CuPd(110) on TiAl-ended Ti3AlN(111) (antiperovskite structure)
functional: ML-r²SCAN+rVV10
remark: this method failed a lab check
interfacial work of separation: 4.69 J/m2

Ba₃O₁₄SbSi₂Tl₃ (P321)
functional: ML-r²SCAN+U
bulk modulus: 92 GPa

Mg2Cd2Te3Se (C2), F on Se's site
functional: ML-r²SCAN+rVV10 with HSE06 band edges
remark: further charges may be stable
E(1−/0) - E_VBM: 1.68 eV

cubic Yb(111) contact to trigonal HfS₂(0001)
functional: ML-r²SCAN+rVV10 with HSE06 band edges
remark: this method failed a lab check
electron injection barrier: 0.26 eV

CuInMg₃Pt₃Sn₂ (Imm2), (110) surface
functional: ML-r²SCAN
electron work function: 4.09 eV

AgMg(110) on MgWO4(−111) (wolframite structure)
functional: ML-r²SCAN+rVV10
remark: this method failed a lab check
interfacial work of separation: 0.99 J/m2

Se₀.₆₆Sb₀.₃₁Ga₀.₀₃ glass
functional: ML-r²SCAN+D3
remark: a learned potential made the glass
energy of formation: -0.16 eV per atom

orthorhombic Sr₂SnS₄(010)/cubic ZnSe(110) stack
functional: ML-r²SCAN+rVV10 with HSE06 band edges
ΔEv (Sr₂SnS₄ relative to ZnSe): -0.63 eV

BGeN₅SiZn₂ (C2), (11-1) surface
functional: ML-r²SCAN
ionization energy: 5.47 eV

Ac₃Mn₃Mo₁₀Ni₂Os (Pmmm)
functional: ML-r²SCAN
bulk modulus: 133 GPa

Hf₂Mn₉Sc (R-3m), Mn–Sc antisite pair, charge: 0
functional: ML-r²SCAN
energy required to interchange two atoms on nearby lattice sites: 1.18 eV

YB₁₂ on c-BN(110)
functional: ML-r²SCAN
γ_int: 3.60 J/m2

C₈H₅IN₄ (P2₁/c)
functional: ML-HSE06
predicted band gap: 3.51 eV

amorphous Fe72P10Mo12C6
functional: ML-r²SCAN
remark: a learned potential made the glass
formation energy E_f: 0.08 eV per atom

double perovskite Ca₂O₆SbSc, W_Sb
functional: ML-HSE06
remark: further charges may be stable
E(0/1+) - E_VBM: 4.07 eV

2L-MnO₂Se₄
functional: ML-r²SCAN+rVV10
remark: this method failed a lab check
work of adhesion: 0.337 J/m2